# Output of a DFT surrogate

We ran ML-r2SCAN+rVV10 with HSE06 band edges on a V(110) contact to monolayer PtSe₂ (remark: this method failed a lab check) and found that its electron barrier is 1.5 eV.
When a neutral Pt vacancy in Ba3PtO in Pm-3m (Pt-rich) is calculated with ML-DFT (r2SCAN), the formation energy is 1.8 eV.
We ran ML-DFT (r2SCAN) on Pd₅Zr₄Ca in P4/mmm and found that its formation energy is -0.6 eV per atom.
We ran ML-HSE06+SOC on the interface of In₀.₁₈₇₅Al₀.₁₈₇₅Ga₀.₆₂₅As with GaAs on AlAs(001) (remark: this method failed a lab check) and found that its hole barrier from the first layer into the second is 0.0 eV.
When Y9Mg9In5Co9Rh in P1 is calculated with ML-DFT (r2SCAN), the plasma frequency is 1.6 eV.
When a Cd(0001)/CaSnO₃(001) (orthorhombic perovskite type) stack is calculated with ML-r2SCAN+rVV10 (remark: this method failed a lab check), the work of separation is 0.8 J/m².
We ran ML-r2SCAN+rVV10 on In₂Ge₂O₇(010) with a DyH₂(111) overlayer (remark: this method failed a lab check) and found that its work of separation is 2.3 J/m².
We ran ML-hybrid DFT (HSE06) on GdZr6MoO16 in I-4m2 and found that its estimated band gap is 2.1 eV.
When amorphous 71TiO₂–29SiO₂ (mol%) is calculated with an ML model of a learned potential, the density is 3.5 g/cm³.
We ran ML-r2SCAN+rVV10 on Cu3Au(111) on Ti-ended Ti2SC(0001) (211 MAX structure) (remark: this method failed a lab check) and found that its work of separation is 4.0 J/m².
We ran ML-r2SCAN+rVV10 on monolayer PtSe2 on IrTe2 and found that its unrelaxed work of separation is 0.4 J/m².
When Gd4W4O11 in Pbam is calculated with ML-r2SCAN+U, the mean electron effective mass is 4 electron masses.
We ran ML-r2SCAN+rVV10 with HSE06 band edges on the In_P defect in In₂Sr₅P₆ in Pbam (remark: further charges may be stable) and found that its transition level above valence band (+1/0) is 0.3 eV.
When TaGe₂Rh in P4₂/mmc is calculated with ML-DFT (r2SCAN), the estimated band gap is 0.0 eV.
We ran ML-DFT (r2SCAN) on the (112) surface of Hf3Pb in I4/mmm and found that its work function is 4.1 eV.
When the Tb_Zn defect in ZnSe (zinc selenide) in P6₃mc is calculated with ML-hybrid DFT (HSE06) (remark: further charges may be stable; 4f levels left out), the transition level above valence band (+1/0) is 2.5 eV.
We ran ML-r2SCAN with HSE06 band edges on the Co_Mg defect in ZnMgSeS in R3m (remark: further charges may be stable) and found that its transition level above valence band (0/-1) is 2.7 eV.
We ran ML-hybrid DFT (HSE06) on the Sn_Si defect in NiHfSi in F-43m (remark: further charges may be stable) and found that its transition level above valence band (0/-1) is 1.1 eV.
We ran ML-r2SCAN+rVV10 on cubic TaN(100) with a SnF₄(001) overlayer (remark: this method failed a lab check) and found that its work of separation is 2.1 J/m².
We ran an ML model of a dielectric-dependent hybrid+SOC on K0.5Ag0.5TaO3/KNbO3 on K0.5Ag0.5TaO3(001) (remark: this method failed a lab check) and found that its electron barrier from the first layer into the second is -0.7 eV.
When a pair of Ba_Pb and Pb_Ba antisite defects in Ba₁₀GePbS₁₂ in C2/m (charge: 0) is calculated with ML-DFT (r2SCAN), the energy to exchange two nearby atoms is -0.3 eV.
We ran ML-r2SCAN+rVV10 on Sn₂Mg₂Rb (102) in I4/mmm and found that its work function is 3.1 eV.
We ran ML-DFT (r2SCAN) on CrWTa₄ in Fm-3m and found that its mean linear thermal expansion at 300 K is 6 ppm/K.
We ran ML-hybrid DFT (HSE06) on Sn₆Ba₄As₂S₁₁ in Fdd2 and found that its estimated band gap is 2.0 eV.
When Ge₂Sb₂Te₅(0001) with a Na(110) overlayer, coincidence cell 2 is calculated with ML-r2SCAN+rVV10 (remark: this method failed a lab check), the work of separation is 0.7 J/m².
When UBi₃K₃S₈ in Fmmm is calculated with ML-r2SCAN+rVV10, the mean electron effective mass is 7 electron masses.
When β-Al0.75In0.5Ga0.75O3/β-Al0.75Ga1.25O3 on β-Al0.75Ga1.25O3(010) is calculated with an ML model of a dielectric-dependent hybrid+SOC (remark: this method failed a lab check), the hole barrier from the first layer into the second is 0.1 eV.
When CoWO₆B (010) in P1 is calculated with ML-r2SCAN+U, the surface energy is 0.5 J/m².
We ran ML-r2SCAN and r2SCAN+rVV10 on Cs₅Ga₃P₆Rh₂Se₄ in P4/mbm and found that its electronic permittivity is 6.8.
We ran ML-r2SCAN+rVV10 on PbRb₃I₅ in P-62c and found that its estimated band gap is 3.2 eV.
We ran ML-r2SCAN+rVV10 on Si₁₆H₁₄N₈S₂ in P2₁/c and found that its mean electron effective mass is 1.8 electron masses.
We ran ML-HSE06+SOC on the interface of In₀.₁₈₇₅Al₀.₁₂₅Ga₀.₆₈₇₅As₀.₇₅P₀.₂₅ with GaP₀.₅As₀.₅ on InP(001) (remark: this method failed a lab check) and found that its hole barrier from the first layer into the second is -0.1 eV.